Learned estimates of DFT results for known or invented materials (not first-principles results)

ML-r2SCAN with HSE06 band edges run on TaYO4 in P2/c, C-for-O substitution, at the defect's most favorable μ limit (remark: further charges may be stable) finished: ΔHf (EF = E_VBM + Eg/2) = 3.59 eV
ML-r2SCAN+rVV10 run on film of cubic TbHg(100) on orthorhombic SiS2(010) (remark: this method failed a lab check) finished: work of separation per unit area = 2.43 J/m²